Estimates, from a fitted model

# ML-estimated band gap [eV]; ML-estimated volume per atom [Å³]
Na$_2$ZnSn$_2$Se$_6$ 2.1 28.2
TiBaN2 1.6 16.19
In$_2$Cd$_3$S$_6$ 2.5 24.3
AgBi$_{0.96}$I$_{0.04}$PtS$_3$ 1.0 21.5
Zn2Sn7Cl6 1.6 28.8
Rb2CdCl4(H2O)2 5.2 19.43
CdBi$_2$Se$_4$ 0.63 27.9
AgInNd$_2$Se$_5$ 1.6 25.2